Provenance: each value below was estimated by a machine-learned model emulating the named method, and none was calculated or measured. Some random noise has been added.

We report the ML-r2SCAN interface segregation energy (referenced to the dopant inside the semiconductor, negative if the best interface site attracts it) for interstitial S at the interface between V3Si (A15) and Si(110) (remark: an idealized interface) as -2.0 eV.
Entry for the Bi-on-Y substitution and one Ta atom in an interstitial position in adjacent positions in the bixbyite Y2O3 lattice: ML-HSE06 association energy (energy released on pairing, with all species neutral) = about 2.7 eV.
Estimated interstitial detachment energy (cost of moving the added interstitial far from the cluster, all species neutral) for Si containing the Mn interstitial attached to a dopant-vacancy complex of composition Bi3V (ML-HSE06): 1.2 eV.
ML-r2SCAN best-site segregation energy (interface minus semiconductor interior) for the Ir2Si/SiGe(001) interface with Be on a host lattice site (remark: an idealized interface): about -1.1 eV.
Property: pairing energy (isolated neutral defects minus neutral pair, positive if bound); system: Si2N2O (Cmc21) containing the F-on-O substitution and one Sc atom in an interstitial position as nearest neighbours; ML-HSE06 value: about 0.4 eV.
Note on the Sn(100)/spinel-type ZnAl2O4(001) junction incorporating 9.2e14 S atoms per square centimetre (remark: this method failed a lab check: a work of adhesion's change between two substrates): relaxed work of separation with ML-r2SCAN+rVV10 is 0.5 J/m2.
The ML-HSE06 data give the defect-pair binding energy (all species neutral, positive for attraction) for substitutional Pt on the Ge site with substitutional B on the Si site as its nearest neighbour in SiGe, ordered as zinc blende (the real alloy is random) as -0.42 eV.
As for B on the Si sublattice at the plane of contact between CoSi and Si(111) (remark: an idealized interface), the segregation energy per atom (most stable interface position minus a position inside the semiconductor) with ML-r2SCAN comes out at -0.49 eV.
The short answer is that the ML-r2SCAN+rVV10 relaxed separation energy per unit area for W(110) on C-ended W2C(110) (ζ-Fe2N structure) with N impurities at 4.4e14 cm⁻² trapped beneath the film (remark: this method has passed no lab check, and failed one on pairs that react) is about 3.2 J/m2.
Note on the Ta_i defect located at the Ge(001)/PdCu boundary (remark: an idealized interface): segregation energy (minimum dopant energy over interface sites minus its energy within the semiconductor) with ML-r2SCAN is about -2.8 eV.
Within the ML-HSE06 approximation, the defect binding energy (pair and separate parts all uncharged, positive means bound) for a complex of the Mo_i defect and H occupying one Sb site at nearest-neighbour separation in zinc-blende GaSb takes the value about 2.14 eV.
The short answer is that the ML-HSE06 defect-pair binding energy (all species neutral, positive for attraction) for the Ag interstitial directly beside the Cd_Si substitutional defect in Si (Fd-3m) is 1.8 eV.
Density functional theory with ML-HSE06 puts the binding energy (drop in energy from two distant neutral defects to one neutral pair) for anatase TiO2 with the In-on-Ti substitution sitting right next to the Ti_i defect at about 3.5 eV.
Question: For a defect pair in β-Ga2O3 with the Cl_O substitutional defect next to the Ag interstitial, what is the defect binding energy (pair and separate parts all uncharged, positive means bound) in ML-HSE06? Answer: -0.48 eV.
Based on ML-HSE06, the complex binding energy (sum of the two neutral formation energies minus that of the neutral pair) for the nearest-neighbour pair of Cr substituting for Zn and the O_S substitutional defect in ZnS is estimated at 0.93 eV.
Within ML-r2SCAN, the segregation energy (dopant energy at the best interface site minus that inside the semiconductor) for an interstitial Ru atom at the boundary between Si(001) and a film of amorphous Sc0.9Al0.1O1.5 (remark: an idealized interface; a learned potential made the glass) comes to about -0.1 eV.
If ML-HSE06 is used for B on the Zn sublattice next to Ta at an interstitial site in ZnS (F-43m) (remark: all defects neutral), the resulting pairwise binding energy is 2.9 eV.
